{"compound": "Sr4Au3Bi", "space_group": "I4/mmm", "method": "ML-r²SCAN", "enthalpy of formation [eV/atom]": -0.85}
{"compound": "tetragonal LiBaIn3N4", "space_group": "P4_2/m", "method": "ML-DD-RSH-CAM with spin-orbit coupling", "predicted electronic band gap [eV]": 1.79}
{"compound": "HEr3O5", "space_group": "P21", "system": "(101) surface", "method": "ML-r²SCAN", "surface energy [J m⁻²]": 1.05}
{"compound": "hexagonal Sc2UAlFePd", "space_group": "P-6m2", "method": "ML-r²SCAN", "plasma frequency [eV]": 2.27}